Surrogate-model predictions

crystal; functional; remark; work of separation per unit area [J/m^2]
P-3m1 Ti2O(10-10) on Pnma TlF3(010); estimated r2SCAN+rVV10; this method failed a lab check: work of separation; 8.2